Estimated by a model fitted to DFT

rhombohedral Ba2BiSbO6(01-12) on top of tetragonal LaOCl(001); ML-r2SCAN+rVV10; work per unit area to separate the interface into two free surfaces 0.32 J/m²
tetragonal Nb3B2(110) on top of hexagonal Cr2AlC(0001); ML-r2SCAN+rVV10; work per unit area to separate the interface into two free surfaces 5.22 J/m²
Bi(0001) on Ta-ended TaN(10−11) (tungsten carbide structure); ML-r2SCAN+rVV10 (remark: this method has passed no lab check, and failed one on pairs that react); reversible work per unit area to separate the interface into two free surfaces 1.57 J/m²
orthorhombic Te2SO7(010) on top of orthorhombic BeO2H2(001); ML-r2SCAN+rVV10; work per unit area to separate the interface into two free surfaces 0.41 J/m²
film of NiAl(110) on CaWO4(112); ML-r2SCAN+rVV10 (remark: this method failed a lab check: a work of adhesion's change between two substrates); reversible work per unit area to separate the interface into two free surfaces 0.65 J/m²
cubic Al(100) on top of rhombohedral Ba3Nb2O8(01-12); ML-r2SCAN+rVV10 (remark: this method failed a lab check: work of separation); work per unit area to separate the interface into two free surfaces 0.7 J/m²
hexagonal Ti(10-11) on top of tetragonal Nb5Te4(110); ML-r2SCAN+rVV10; work per unit area to separate the interface into two free surfaces 2.34 J/m²
cubic Pd3Sn(110) on top of rhombohedral CuAlO2(01-12); ML-r2SCAN+rVV10 (remark: this method failed a lab check: work of separation); work per unit area to separate the interface into two free surfaces 1.33 J/m²
film of Ni(111) on NiSi2(110); ML-r2SCAN+rVV10 (remark: this method has passed no lab check, and failed one on pairs that react); reversible work per unit area to separate the interface into two free surfaces 4.08 J/m²
Fm-3m YB12(110) on Cmcm CaTi2O4(001); ML-r2SCAN+rVV10; work per unit area to separate the interface into two free surfaces 2.48 J/m²
hexagonal Sm(0001) on top of orthorhombic YSi(010); ML-r2SCAN+rVV10; work per unit area to separate the interface into two free surfaces 1.78 J/m²
cubic Ag(111) on top of cubic PbSe(110); ML-r2SCAN+rVV10 (remark: this method failed a lab check: work of separation); work per unit area to separate the interface into two free surfaces 0.96 J/m²